Estimated by a model fitted to DFT

We ran estimated HSE06 on Ag on Si's site next to interstitial Cu in diamond cubic Si (Fd-3m) (remark: shallow levels aren't counted) and found that its acceptor ionization energy (0/-) is 0.75 eV.
When a complex of a niobium-for-beryllium substitution and a sodium-for-beryllium substitution in alpha-BeO is calculated with ML-estimated HSE06 (remark: shallow levels aren't counted), the trap level E$_t$ − E$_v$ (2-/4-) is 9.44 eV.
When a complex of a sodium interstitial defect and a sulfur-for-oxygen substitution in ordered Hf$_{0.5}$Zr$_{0.5}$O$_2$ (No. 7) (chemically ordered alloy) is calculated with ML-HSE06 (remark: shallow levels aren't counted), the trap level E$_t$ − E$_v$ (3+/+) is 1.95 eV.
We ran estimated HSE06 on a complex of a copper interstitial defect and a phosphorus-for-aluminum substitution in sapphire (Al$_2$O$_3$) (remark: shallow levels aren't counted) and found that its trap level E$_t$ − E$_v$ (3+/+) is 4.07 eV.